ML-DFT (r2SCAN) predicts that Sc4Al2O [P21/m] (remark: probably metallic, and in good metals electrons carry most of the heat) has a theoretical minimum κL of 1.03 W m-1 K-1.
ML-r²SCAN+U gives Ta3(AsO4)4 [P21/c, no. 14] a theoretical minimum κL of 0.88 W m-1 K-1.
ML-DFT (r2SCAN) gives the Mg-Y-Ni-Hf compound MgYNi2Hf4 [Amm2, no. 38] (remark: probably metallic, and in good metals electrons carry most of the heat) a theoretical minimum κL of 0.626 W m-1 K-1.
ML-DFT (r2SCAN) predicts that Ti2RuC2SN [R3m, no. 160] (remark: probably metallic, and in good metals electrons carry most of the heat) has a theoretical minimum κL of 1.79 W m-1 K-1.
ML-r²SCAN+U gives CrMoAu6 [R-3] (remark: probably metallic, and in good metals electrons carry most of the heat) a theoretical minimum κL of 0.550 W m-1 K-1.
ML-DFT (r2SCAN) predicts that CaMnSiSnC [P-1, no. 2] (remark: probably metallic, and in good metals electrons carry most of the heat) has a theoretical minimum κL of 0.92 W m-1 K-1.
ML-DFT (r2SCAN) predicts that FeAlRhIn [F-43m] (remark: probably metallic, and in good metals electrons carry most of the heat) has a theoretical minimum κL of 0.96 W m-1 K-1.
ML-DFT (r2SCAN) predicts that the Ba-Pd-Zn-Ga compound Ba2Pd4ZnGa3 [P-4m2, no. 115] (remark: probably metallic, and in good metals electrons carry most of the heat) has a theoretical minimum κL of 0.462 W m-1 K-1.
ML-r²SCAN+U gives NbF3 [Pbcn] a theoretical minimum κL of 0.786 W m-1 K-1.
ML-DFT (r2SCAN) predicts that the Zr-Cr-Pd-Pt compound Zr3Cr4Pd8Pt9 [P-4m2, no. 115] (remark: probably metallic, and in good metals electrons carry most of the heat) has a theoretical minimum κL of 0.84 W m-1 K-1.
ML-DFT (r2SCAN) predicts that Mn8VSi2Pd7 [Pna21, no. 33] (remark: probably metallic, and in good metals electrons carry most of the heat) has a theoretical minimum κL of 0.94 W m-1 K-1.
ML-DFT (r2SCAN) gives Y3Ir2Pd2Ga4 [P-3m1] (remark: probably metallic, and in good metals electrons carry most of the heat) a theoretical minimum κL of 0.621 W m-1 K-1.
ML-DFT (r2SCAN) predicts that the tin nickel arsenide SnNiAs [P-62m, no. 189] (remark: probably metallic, and in good metals electrons carry most of the heat) has a theoretical minimum κL of 0.713 W m-1 K-1.
ML-DFT (r2SCAN) gives the scandium tin bismuth oxide Sc4SnBiO [Cmcm, no. 63] (remark: probably metallic, and in good metals electrons carry most of the heat) a theoretical minimum κL of 0.736 W m-1 K-1.
ML-DFT (r2SCAN) predicts that the copper tin silicide Cu4Sn3Si [P21/m, no. 11] (remark: probably metallic, and in good metals electrons carry most of the heat) has a theoretical minimum κL of 0.696 W m-1 K-1.
ML-DFT (r2SCAN) predicts that NRhSn2 [Fm-3m, no. 225] (remark: probably metallic, and in good metals electrons carry most of the heat) has a theoretical minimum κL of 0.812 W m-1 K-1.
ML-DFT (r2SCAN) gives the zirconium vanadium phosphide ZrVP [P4/nmm, no. 129] (remark: probably metallic, and in good metals electrons carry most of the heat) a theoretical minimum κL of 1.32 W m-1 K-1.
ML-DFT (r2SCAN) gives the Co-Zn-In compound Co6Zn5In [P2/m, no. 10] (remark: probably metallic, and in good metals electrons carry most of the heat) a theoretical minimum κL of 1.07 W m-1 K-1.
ML-DFT (r2SCAN) predicts that BrY4Mg5 [P4/mmm, no. 123] (remark: probably metallic, and in good metals electrons carry most of the heat) has a theoretical minimum κL of 0.625 W m-1 K-1.
ML-DFT (r2SCAN) gives MgRhGe3 [I4mm] (remark: probably metallic, and in good metals electrons carry most of the heat) a theoretical minimum κL of 0.680 W m-1 K-1.
ML-DFT (r2SCAN) gives the Ca-Ag-Cu compound CaAg2Cu10 [Fmmm, no. 69] (remark: probably metallic, and in good metals electrons carry most of the heat) a theoretical minimum κL of 0.85 W m-1 K-1.
ML-DFT (r2SCAN) gives SeW3O12 [P1, no. 1] a theoretical minimum κL of 1.11 W m-1 K-1.
ML-DFT (r2SCAN) predicts that BeCoON [R3, no. 146] has a theoretical minimum κL of 2.08 W m-1 K-1.
ML-DFT (r2SCAN) predicts that barium hexafluoroantimonate (BaSb2F12) [P1, no. 1] has a theoretical minimum κL of 0.555 W m-1 K-1.